Values estimated by a neural network for possibly hypothetical materials (not calculations).

| formula | space group | theory | predicted band gap [eV] |
|---|---|---|---|
| NbMg2BO6 | Pnma | ML-HSE06+D3 | 5.50 |
| HfMnZnSb3 | P21/m | ML-hybrid DFT (HSE06) | 0.00 |